Estimated by a model fitted to DFT

ML-estimated r2SCAN+rVV10 gives Fm-3m Cu(111) on Fm-3m CdO(100) (remark: this method failed a lab check: work of separation) a work of separation of 1.41 J/m².
ML-estimated r2SCAN+rVV10 gives P4/mmm CoPt(100) on P6/mmm SrPd5(0001) a work of separation of 3.79 J/m².
ML-estimated r2SCAN+rVV10 gives Fm-3m Pb(110) on P3221 SiO2(01-11) (remark: this method failed a lab check: work of separation) a work of separation of 0.66 J/m².
ML-estimated r2SCAN+rVV10 predicts that ZrSi2(001) [Cmcm] on an InF3(10-14) [R-3c] substrate (remark: this method failed a lab check: work of separation) has a work of separation of 1.65 J/m².
ML-estimated r2SCAN+rVV10 predicts that Rb2HgO2(001) [I4/mmm] on a PbTiO3(100) [P4mm] substrate has a work of separation of 1.61 J/m².
ML-estimated r2SCAN+rVV10 gives NaYS2(0001) [R-3m] on a LaCuOS(001) [P4/nmm] substrate a work of separation of 1.11 J/m².
ML-estimated r2SCAN+rVV10 predicts that NdMg2(111) [Fd-3m] on a Pt2Si(101) [I4/mmm] substrate has a work of separation of 3.25 J/m².
ML-estimated r2SCAN+rVV10 predicts that CoGe(100) [C2/m] on a ZnSb(001) [Pbca] substrate (remark: this method failed a lab check: work of separation) has a work of separation of 1.44 J/m².
ML-estimated r2SCAN+rVV10 gives LaB6(111) [Pm-3m] on a K3P(0001) [P6_3/mmc] substrate (remark: this method failed a lab check: work of separation) a work of separation of 0.99 J/m².
ML-estimated r2SCAN+rVV10 gives BaO2(001) [I4/mmm] on a NaErS2(10-14) [R-3m] substrate a work of separation of 1.15 J/m².
ML-estimated r2SCAN+rVV10 gives Pd7Se2(100) [P2_1/c] on a Re(10-10) [P6_3/mmc] substrate a work of separation of 3.84 J/m².
ML-estimated r2SCAN+rVV10 predicts that ZrTe(10-11) [P-6m2] on a HfSi(001) [Pnma] substrate has a work of separation of 2.21 J/m².